Calculated results with some random noise added

Formula & Case & Functional & (0/+1) donor level above the valence band [eV] \\
\hline
C-type scandium oxide & F–Al complex (F(O)–Al(Sc)) & approximate HSE06 & 5.08 \\